Estimates, from a fitted model

For each compound: ML-estimated thermal conductivity κ [W/(cm K)]; ML-estimated bulk modulus [GPa]
TiCs2HF7, 0.0087 17.0
F6Li2W, 0.0282 55
Sc3YSe2S4, 0.0283 63
CuBiTeSe, 0.0085 48.9
Cd0.9Zn0.1As2, 0.0172 46.2
ZrEuP, 0.068 67
orthorhombic silver metaborate (Pna21), 0.0194 79
Ag5CsS3, 0.00228 39.2
In2Ir2O7, 0.076 224
CeIn12Fe4, 0.064 78
Al0.8Lu0.2Se, 0.0405 41.6
BaSbFe, 0.0180 40.7
S2O, 0.0387 8.2
Pd2P, 0.151 151
cubic Cu0.2Zn0.8Cr2S4 (Fd-3m), 0.0322 92
tetragonal B2O2Fe2OS2 (I4/mmm), 0.0422 68